RbKNaGaH$_{2}$F$_{4}$(110) surface in P4$_{2}$/mmc, No. 131
functional: ML-r2SCAN+rVV10
surface energy per unit area: 0.5 J/m^2

Y3Sc2Al3O12 in Ia-3d, (100) surface
functional: ML-r²SCAN
surface energy per unit area: 1.9 J/m^2

Hf$_{3}$GeB$_{4}$(01-12) surface in R-3m, No. 166
functional: ML-r²SCAN
surface energy per unit area: 2.5 J/m^2

CoInTiO$_{3}$(101) surface in P2$_{1}$/m, No. 11
functional: ML-r²SCAN
surface energy per unit area: 0.4 J/m^2

LiMg$_{2}$Si$_{2}$Ag$_{3}$Te$_{8}$(112) surface in Immm, No. 71
functional: ML-r2SCAN+rVV10
surface energy per unit area: 0.4 J/m^2

AgBiSi2O6 in R3, (14-50) surface
functional: ML-r2SCAN+rVV10
surface energy per unit area: 0.9 J/m^2

Fe$_{6}$TeO$_{12}$(102) surface in P-1, No. 2
functional: ML-r²SCAN
surface energy per unit area: 1.0 J/m^2

NaGaI2 in P4/mmm, (112) surface
functional: ML-r2SCAN+rVV10
surface energy per unit area: 0.2 J/m^2